Q: What does ML-r2SCAN+rVV10 with HSE06 band edges give for Re on Mo's site in MoSe2 [P63/mmc] (in the growth that favours it most) (remark: further charges may be stable)?
A: The charge-state +1 formation energy (EF at the VB maximum) is -0.1 eV.

Task: estimate the ML-r2SCAN+rVV10 result for Rb2SrPbF6 [Fm-3m].
Answer: estimated minimum direct band gap 5.4 eV